# Learned estimates of DFT results for possibly hypothetical materials (not calculations)

With ML-r2SCAN+rVV10, we obtain for a (101)-oriented Ge₂SeO surface [P2₁/m, No. 11] (from the bulk band edges) an ionisation energy of 5.06 eV. Calculations on a (210)-oriented Cd₄MgTe₅ surface [I4̄, No. 82] (from the bulk band edges) with ML-r2SCAN+rVV10 yield an ionisation energy of 5.70 eV. Calculations on a (101̄)-oriented CsRbPa₂Ni₂Se₆ surface [P2₁, No. 4] (from the bulk band edges) with ML-HSE06 yield an ionisation energy of 4.20 eV. With ML-HSE06, we obtain for the (101) surface of In16P6Se9S6 [P1] (from the bulk band edges) an ionisation energy of 6.19 eV. With ML-HSE06, we obtain for the (001) surface of Pb2NbO2(SO3)2I [P21] (from the bulk band edges) an ionisation energy of 7.10 eV. Calculations on a (101)-oriented KRhP₂O₇ surface [P2₁/c, No. 14] (from the bulk band edges) with ML-r²SCAN yield an ionisation energy of 5.86 eV. With ML-r²SCAN, we obtain for a (100)-oriented LiBiS₂ surface [Fdd2, No. 43] (from the bulk band edges) an ionisation energy of 5.04 eV. With ML-r²SCAN, we obtain for a (101̄1)-oriented Sr₆BiSc(BO₃)₆ surface [R3̄, No. 148] (from the bulk band edges) an ionisation energy of 6.02 eV. Calculations on the (10-10) surface of LiSnN [P63mc] (from the bulk band edges) with ML-HSE06 yield an ionisation energy of 4.02 eV. With ML-r2SCAN+U, we obtain for the (010) surface of VO2 [Pca21] (from the bulk band edges) an ionisation energy of 6.54 eV. Calculations on the (011) surface of Hf15RuO32 [P1] (from the bulk band edges) with ML-HSE06 yield an ionisation energy of 6.37 eV. Calculations on the (111) surface of Hf7TiO16 [Fm-3m] (from the bulk band edges) with ML-HSE06 yield an ionisation energy of 7.71 eV. With ML-HSE06, we obtain for a (132)-oriented BaAuMgRuO₆ surface [I4̄, No. 82] (from the bulk band edges) an ionisation energy of 6.51 eV. With ML-HSE06, we obtain for a (213̄1)-oriented Ca₂GeO₄ surface [R3̄, No. 148] (from the bulk band edges) an ionisation energy of 6.45 eV. With ML-r²SCAN, we obtain for a (110)-oriented Ac₄As₂O₃Se₆ surface [Iba2, No. 45] (from the bulk band edges) an ionisation energy of 5.53 eV. Calculations on a (101̄)-oriented Cu₄Te₂S₅O₅ surface [P2₁/c, No. 14] (from the bulk band edges) with ML-HSE06 yield an ionisation energy of 6.13 eV.